Estimated by a model fitted to DFT

crystal  symmetry  system  method  result
AlAs  -  Ge substitutional on Al neighboring a N substitutional on As  estimated DFT-HSE06  pair binding energy (positive = bound) for neutral pair from neutral constituents 0.22 eV
Ge  -  As on a lattice site neighboring Te on a lattice site  ML-DFT-HSE06  pair binding energy (positive = bound) for EF = Ev + Eg/2 -0.46 eV
alpha-BeO  -  Re substitutional on Be neighboring interstitial H  surrogate DFT-HSE06  pair binding energy (positive = bound) for Re_Be^+ + H_i^+ → (Re_Be-H_i)^2+ -0.18 eV
alpha-quartz SiO2  P3_221, No. 154  Fe substitutional on Si neighboring a Mg substitutional on Si  surrogate DFT-HSE06  pair binding energy (positive = bound) for neutral pair from neutral constituents 1.96 eV
hexagonal BN  -  Fe substitutional on B neighboring a B-site vacancy  ML-DFT-HSE06  pair binding energy (positive = bound) for Fe_B^+ + V_B^0 → (Fe_B-V_B)^+ 2.62 eV
4H-SiC  P6_3mc, No. 186  Ge substitutional on Si neighboring interstitial Co  ML-DFT-HSE06  pair binding energy (positive = bound) for Ge_Si^0 + Co_i^0 → (Ge_Si-Co_i)^0 0.04 eV
ordered Hf0.5Zr0.5O2  Pc, No. 7  Cu substitutional on Zr neighboring a Ga substitutional on Zr, chemically ordered alloy  ML-DFT-HSE06  pair binding energy (positive = bound) for neutral pair from neutral constituents 0.98 eV
monoclinic HfO2  P21/c  Se on O's site next to interstitial N  ML-predicted DFT-HSE06  pair binding energy (positive = bound) for Se_O^4+ + N_i^2+ → (Se_O-N_i)^6+ -1.11 eV
GaN  -  N-on-Ga antisite defect neighboring a N self-interstitial  ML-DFT-HSE06  pair binding energy (positive = bound) for EF = Ev + Eg/2 3.23 eV
InGaZnO4  P2/m, No. 10  Ga-on-O antisite defect neighboring a S substitutional on O, chemically ordered alloy  ML-DFT-HSE06  pair binding energy (positive = bound) for EF = Ev + Eg/2 0.74 eV
2H-MoS2  P6_3/mmc, No. 194  Sr substitutional on Mo neighboring interstitial Cl  ML-predicted DFT-HSE06  pair binding energy (positive = bound) for Sr_Mo^2- + Cl_i^+ → (Sr_Mo-Cl_i)^- 1.43 eV
ZnO  -  I substitutional on O neighboring interstitial F  ML-estimated DFT-HSE06  pair binding energy (positive = bound) for neutral pair from neutral constituents 2.82 eV